According to ML-DFT-HSE06, Y7Lu8ScCo16O48 (P3_1) has an estimated band gap Eg of 3.7 eV.

According to ML-DFT-HSE06, RbSiHSe3 (P1) has an estimated band gap Eg of 3.2 eV.

At the ML-DFT-HSE06 level, Hf2Sn4Nb2O13 (P2_1) shows an estimated band gap Eg of 2.3 eV.

According to ML-DFT-HSE06, K2Nb3SbO11 (C2/c) has an estimated band gap Eg of 4.3 eV.

At the ML-DFT-HSE06 level, Rb2ZnSiTe4 (I-42m) shows an estimated band gap Eg of 1.8 eV.

At the ML-DFT-HSE06 level, La32O31Se8Zr16F (Pmm2) shows an estimated band gap Eg of 0.0 eV.

According to ML-HSE06+D3, PbSb3OS4F (C2/m) has an estimated band gap Eg of 1.6 eV.

At the ML-DFT-HSE06 level, Pb2SeBr2 (P-3m1) shows an estimated band gap Eg of 2.0 eV.